ML-r2SCAN meta-GGA gives orthorhombic YPdAu$_{2}$ in Fmmm, #69 a −ε′/ε″ (633 nm) of 0.1.

ML-HSE06 hybrid DFT gives triclinic LaSmY$_{4}$Tl$_{6}$S$_{12}$ in P$\bar{1}$, #2 (remark: 4f levels left out) an estimated direct gap E$_{g}$^dir of 2.7 eV.

ML-HSE06+SOC gives the interface of Al$_{0.1875}$Ga$_{0.8125}$As$_{0.3125}$Sb$_{0.6875}$ with MgSe, (001) orientation, at the in-plane lattice constant of InP an estimated energy gap of Al$_{0.1875}$Ga$_{0.8125}$As$_{0.3125}$Sb$_{0.6875}$ of 0.9 eV.

ML-r2SCAN meta-GGA gives tetragonal CaY$_{2}$N$_{2}$ in P4/mbm, #127 an absorptance averaged over the solar spectrum in the opaque limit of 64 %.

ML-r2SCAN meta-GGA predicts that Ba2LaAl6Si4Ni in R-3m has a lowest bulk plasmon energy of 13 eV.

ML-r2SCAN meta-GGA gives Sc3NbNi8 in R3m a hyperbolic window width of 0.00 eV.

ML-r2SCAN meta-GGA predicts that orthorhombic yttrium monosilicate in Pnma, #62 has a zero-point energy (ZPE) of 76 meV per atom.

ML-r2SCAN meta-GGA gives orthorhombic Ti$_{3}$Au$_{4}$Sn in Pmmm, #47 a ρ$_{0λ}$ product of 18 ×10⁻¹⁶ Ω m².

ML-r2SCAN meta-GGA gives C10H10Te8 in P-1 a r2SCAN E$_{g}$ w/o SOC of 0.7 eV.

ML-r2SCAN meta-GGA predicts that Ba2YAl3 in P4/mmm has an average speed of sound of 2.6 km s⁻¹.

ML-r²SCAN+U shifted to the HSE06 gap gives CsAgUBr6 in P-31c a η$_{max}$ of an ideal 0.5 μm thick solar cell (direct transitions only) of 2 %.

ML-r²SCAN+rVV10 predicts that orthorhombic ScWOs in Cmcm, #63 has a reflectance (λ = 650 nm) of 58 %.